Output of a DFT surrogate

KAt2AuO2 in Pnnm | ML-DFT (r2SCAN) | ε∞: 5.8
SrIn2Te2O2 in Cccm | ML-r2SCAN and r2SCAN+rVV10 | ε∞: 6.4
Fr5Eu3As2P3Pb2S20 in Cc | ML-HSE06, on the structure from r2SCAN+rVV10 | HSE06 electronic dielectric constant: 4.7
C10H13N3O3 in P2_1 | ML-r2SCAN+rVV10 and HSE06 | ε∞: 2.8